Machine-learning estimates, not calculations

β-Ga2O3, Cu on the Ga sublattice with N on the O sublattice as its nearest neighbour by ML-HSE06 -> complex binding energy for total charge -3 -1.05 eV
Hf0.5Zr0.5O2 in hafnia's polar orthorhombic form, with Hf and Zr in alternate (001) planes, Zn-on-Hf substitution and Ti substituting for Zr on neighbouring sites by surrogate HSE06 -> energy lowering upon pairing, Ti_Zr(0) + Zn_Hf(+1) → Ti_Zr–Zn_Hf(+1) 0.42 eV